Estimated by a model fitted to DFT

ML-r²SCAN predicts that interstitial palladium (Pd_i) diffusion in polar orthorhombic HfO2 (space group Pca21, no. 29) (2+ charge state) has a migration barrier of 2.23 eV.